Surrogate-model predictions for materials that may not exist (not calculations).

Calculations on amorphous Si₀.₆₁Hf₀.₃₉O₀.₈₁₉N₀.₇₈₇ with ML-r2SCAN+rVV10 (remark: a learned potential made the glass) yield a mass density of 5.69 g/cm³.
With ML-r2SCAN with HSE06 band edges, we obtain for ScGa₃ deposited on CdZnTe₂(001) (remark: this method failed a lab check) an n-type SBH of 0.45 eV.
Calculations on the TiS₂/single-layer ZrS₃ contact with ML-r2SCAN+rVV10 with HSE06 band edges (remark: this method failed a lab check) yield an n-type SBH of 1.20 eV.
With ML-r2SCAN meta-GGA, we obtain for dimolybdenum nitride (space group Pmmn) a bare plasma frequency ω_pl of 4.46 eV.